ML-r²SCAN+rVV10 gives ScSrNSe (R3m) a hole DOS mass m_dh of 1.6 m_e.
ML-r2SCAN predicts that monoclinic AuBi₃O₆ (C2/c) has a hole DOS mass m_dh of 4 m_e.
ML-r2SCAN predicts that monoclinic Hg₃TeSe₂ (C2) has a hole DOS mass m_dh of 1.1 m_e.
ML-r2SCAN gives orthorhombic Zr₂Pr₂S₇ (Imm2) a hole DOS mass m_dh of 1.1 m_e.
ML-r²SCAN+rVV10 gives hexagonal OsK₂O₃ (P6₃/m) a hole DOS mass m_dh of 33 m_e.
ML-r2SCAN gives cubic KSbF₆ (Fm-3m) a hole DOS mass m_dh of 35 m_e.
ML-r2SCAN gives monoclinic RbCeCO₇P (P2₁) a hole DOS mass m_dh of 10 m_e.
ML-r²SCAN+rVV10 predicts that In3Ga3Sb2Se12Br4 (P1) has a hole DOS mass m_dh of 5 m_e.